Estimated by a model fitted to DFT

P4/mmm Sr2Nb5O9(001) on P6/mmm LaGa2(10-12) by estimated r2SCAN+rVV10 => ideal work of separation 2.08 J m⁻²
Na₂PtO₂(011) covered by MgO₂H₂(0001) by estimated r2SCAN+rVV10 => ideal work of separation 0.89 J m⁻²